Task: estimate the ML-r2SCAN+rVV10 with HSE06 band edges result for BaGeF₆ (11-20) grown on CuAlTe₂ (001), fit 2.
Answer: valence band offset of BaGeF₆ with respect to CuAlTe₂ -5.0 eV

Q: What does ML-r2SCAN with HSE06 band edges give for Br on the Se site in monoclinic ordered CuBSe₀.₅S₁.₅ (C2, monoclinic) (remark: further charges may be stable)?
A: The acceptor ionization energy (-/0) is 2.1 eV.

Task: estimate the ML-r²SCAN result for rhombohedral Sc₄Br₂ZnAl (R-3m, rhombohedral).
Answer: K_0 59 GPa

Q: What does ML-RPBE give for the (001) surface of monoclinic InNa₃P₂ (P2₁/c, monoclinic)?
A: The DFT-RPBE adsorption energy E_ads of H is 0.4 eV.

Q: What does ML-r²SCAN give for the (010) surface of orthorhombic VFrO₃ (Pbcm, orthorhombic) (from the bulk band edges)?
A: The VBM depth below vacuum is 6.5 eV.

Task: estimate the ML-r²SCAN result for Sc7Ta2Al2PdS7 (P1).
Answer: shear modulus μ 54 GPa

Task: estimate the ML-r2SCAN+rVV10 with HSE06 band edges result for the ScAl₃ (111)/BaTiF₆ (11-20) contact (remark: this method failed a lab check).
Answer: n-type Schottky barrier height 0.5 eV

Q: What does ML-r2SCAN+rVV10 give for Mn7H4N2O2S2 (P21/c)?
A: The predicted band gap E_g is 0.9 eV.